Surrogate-model predictions

surrogate HSE06 predicts that a complex of a Hf vacancy and a N substitutional on O in orthorhombic HfO2 (hafnium oxide) (space group Pca21) has a complex binding energy (positive means attraction) for (N_O-V_Hf)^1- formed from N_O^0 + V_Hf^1- of 3.55 eV.
ML-estimated HSE06 gives Sr on Zn's site next to Zr on Zn's site in InGaZnO4 (space group P2/m) (an ordered alloy) a complex binding energy (positive means attraction) for EF at the CBM of 0.14 eV.
estimated HSE06 predicts that a complex of an Y substitutional on Zr and a Sb substitutional on Zr in monoclinic HfZrO4 (HZO) (space group Pc) (alloy in an ordered configuration) has a complex binding energy (positive means attraction) for (Sb_Zr-Y_Zr)^0 formed from Sb_Zr^1+ + Y_Zr^1- of 0.23 eV.
ML-estimated HSE06 predicts that a complex of a Sn substitutional on Al and a N substitutional on O in theta-alumina has a complex binding energy (positive means attraction) for neutral pair from neutral constituents of 4.02 eV.
ML-predicted HSE06 predicts that Li on Ga's site next to W on Ga's site in beta-Ga2O3 (space group C2/m) has a complex binding energy (positive means attraction) for (Li_Ga-W_Ga)^1- formed from Li_Ga^2- + W_Ga^1+ of 1.04 eV.
ML-predicted HSE06 gives a complex of Na in an interstitial position and a Be substitutional on Mo in 2H-molybdenum disulfide (space group P63/mmc) a complex binding energy (positive means attraction) for (Be_Mo-Na_i)^2- formed from Be_Mo^3- + Na_i^1+ of 1.52 eV.
ML-HSE06 predicts that a complex of a Mg substitutional on Sn and a Hf substitutional on Sn in rutile tin dioxide has a complex binding energy (positive means attraction) for (Hf_Sn-Mg_Sn)^2- formed from Hf_Sn^0 + Mg_Sn^2- of 0.25 eV.
surrogate HSE06 gives a complex of substitutional Zn and substitutional Bi in diamond-cubic germanium (space group Fd-3m) a complex binding energy (positive means attraction) for (Bi_Ge-Zn_Ge)^1- formed from Bi_Ge^1+ + Zn_Ge^2- of 0.8 eV.